Formula & Space group & Method & Remark & Result \\
\hline
AuBiOSe & P2₁, #4 & ML-HSE06 & - & predicted band gap 1.79 eV \\
Cu2Ge & P4/nmm & ML-r2SCAN & - & formation energy 0.09 eV/atom \\
Cd(0001) on LiF(110) (rock salt structure) & - & ML-r2SCAN+rVV10 & this method failed a lab check & work of separation 0.37 J/m² \\
ErSi/InAlAs₂(001) stack & - & ML-r2SCAN & - & interface energy -0.24 J/m² \\